Fe4As6Te3 (space group R3m) was studied in ML-r2SCAN, where its average elastic wave velocity vm equals 3.28 km/s. Within ML-r2SCAN, NaCaIn2(PO4)3 (space group C2/c) is found to have an average elastic wave velocity vm of 3.74 km/s. Within ML-r2SCAN+U, ScRuAsO6 (space group P-31c) is found to have an average elastic wave velocity vm of 4.61 km/s. CaYSc2Te4 (space group P2/m) was studied in ML-r2SCAN, where its average elastic wave velocity vm equals 2.69 km/s. FeCoIn6 (space group P4122) was studied in ML-r2SCAN, where its average elastic wave velocity vm equals 2.32 km/s. CaSr2Ag6 (space group P6/mmm) was studied in ML-r2SCAN, where its average elastic wave velocity vm equals 1.89 km/s. Within ML-r2SCAN+rVV10, Cs2PdCl4 (space group P4/mmm) is found to have an average elastic wave velocity vm of 1.58 km/s. CuInBi (space group F-43m) was studied in ML-r2SCAN, where its average elastic wave velocity vm equals 1.33 km/s. Sr7SnIr2 (space group Pnna) was studied in ML-r2SCAN, where its average elastic wave velocity vm equals 1.82 km/s. Within ML-r2SCAN, Y2In3 (space group Fdd2) is found to have an average elastic wave velocity vm of 2.52 km/s. Within ML-r2SCAN, Fe4NiMnSi2 (space group P-4m2) is found to have an average elastic wave velocity vm of 3.84 km/s. Within ML-r2SCAN, Sc3Zr4Al (space group Immm) is found to have an average elastic wave velocity vm of 3.30 km/s. Sm2Al3Ga4 (space group Cmce) was studied in ML-r2SCAN, where its average elastic wave velocity vm equals 3.16 km/s. Sc4TiSn3O4 (space group P4/nmm) was studied in ML-r2SCAN, where its average elastic wave velocity vm equals 3.10 km/s. Tm2CuScS5 (space group P41212) was studied in ML-r2SCAN, where its average elastic wave velocity vm equals 3.01 km/s. Within ML-r2SCAN+rVV10, Ba6PdSe5 (space group C2/m) is found to have an average elastic wave velocity vm of 2.30 km/s. Within ML-r2SCAN+rVV10, Nd3PoSb2 (space group Immm) is found to have an average elastic wave velocity vm of 2.37 km/s. Sr2In7Ge (space group P-4m2) was studied in ML-r2SCAN, where its average elastic wave velocity vm equals 1.45 km/s. Ca3In2Co7 (space group R-3m) was studied in ML-r2SCAN, where its average elastic wave velocity vm equals 2.86 km/s. Within ML-r2SCAN, Pt3SrIn4 (space group P4/mmm) is found to have an average elastic wave velocity vm of 1.81 km/s. Within ML-r2SCAN, Sr7Ti (space group Pbam) is found to have an average elastic wave velocity vm of 1.85 km/s. FePt6Pd (space group P4/mmm) was studied in ML-r2SCAN, where its average elastic wave velocity vm equals 2.35 km/s. Within ML-r2SCAN, MgNbGa3Mo4W7 (space group R-3m) is found to have an average elastic wave velocity vm of 3.22 km/s. CoAs2F8 (space group P-1) was studied in ML-r2SCAN+U+rVV10, where its average elastic wave velocity vm equals 1.88 km/s.